Estimated by a model fitted to DFT

| crystal | symmetry | system | functional | migration barrier [eV] |
|---|---|---|---|---|
| 3C-silicon carbide | F-43m | interstitial vanadium diffusion, charge state 0 | ML-predicted HSE06 | 2.34 |